Estimates for ideal, clean interfaces

According to ML-r²SCAN+rVV10, the lithium (110)/titanium disilicide (111) (C54 type) interface (remark: this method has passed no lab check, and failed one on pairs that react) has an interfacial cleavage energy of 1.78 J/m^2.
At the ML-r²SCAN+rVV10 level, cubic Co2MnSn (111) deposited on cubic ZrRu (110) shows a work of separation (WoS) of 4.28 J/m^2.
At the ML-r²SCAN+rVV10 level, hexagonal Nb2AlC (0001) deposited on cubic vanadium (111) shows a work of separation (WoS) of 4.49 J/m^2.
According to ML-r²SCAN+rVV10, cubic molybdenum (110) deposited on hexagonal niobium gallium carbide (10-10) has a work of separation (WoS) of 3.14 J/m^2.
At the ML-r²SCAN+rVV10 level, Fd-3m TiW(111) [bcc (111)] on C2/c YNbO4(22-1) (remark: this method failed a lab check: work of separation) shows a work of separation (WoS) of 2.36 J/m^2.
According to ML-r²SCAN+rVV10, hexagonal osmium (10-10) deposited on tetragonal tantalum dioxide (101) has a work of separation (WoS) of 3.56 J/m^2.
According to ML-r²SCAN+rVV10, I41md TaAs(103) on I41/amd Mo2N(100) has a work of separation (WoS) of 2.71 J/m^2.
At the ML-r²SCAN+rVV10 level, rhombohedral bismuth (01-12) deposited on rhombohedral gallium oxide (0001) (remark: this method failed a lab check: work of separation) shows a work of separation (WoS) of 0.64 J/m^2.
According to ML-r²SCAN+rVV10, orthorhombic LaRh (010) deposited on rhombohedral thallium bismuth telluride (0001) (remark: this method failed a lab check: work of separation) has a work of separation (WoS) of 0.97 J/m^2.
According to ML-r²SCAN+rVV10, cubic tantalum (100) deposited on cubic TiW (110) [bcc (110)] has a work of separation (WoS) of 4.24 J/m^2.
According to ML-r²SCAN+rVV10, hexagonal niobium diselenide (0001) deposited on tetragonal lutetium orthovanadate (100) (remark: this method failed a lab check: work of separation) has a work of separation (WoS) of 0.4 J/m^2.
At the ML-r²SCAN+rVV10 level, cubic thorium mononitride (100) deposited on tetragonal Ta4N5 (100) shows a work of separation (WoS) of 2.9 J/m^2.
According to ML-r²SCAN+rVV10, cubic YPd3 (111) deposited on hexagonal MgMoN2 (0001) (remark: this method failed a lab check: work of separation) has a work of separation (WoS) of 3.16 J/m^2.
According to ML-r²SCAN+rVV10, tetragonal calcium chromate (110) deposited on orthorhombic aluminum tetraoxycarbide (110) has a work of separation (WoS) of 1.14 J/m^2.
According to ML-r²SCAN+rVV10, rhombohedral boron (10-11) deposited on orthorhombic TlAgTe (001) has a work of separation (WoS) of 1.73 J/m^2.
According to ML-r²SCAN+rVV10, Pnma Ir3Si4(100) on Pnma Sn2S3(001) (remark: this method failed a lab check: work of separation) has a work of separation (WoS) of 1.22 J/m^2.